# ML estimates

Calculations on Ba3CaO4 [Pnma] with ML-r2SCAN yield an E-modulus of 77 GPa.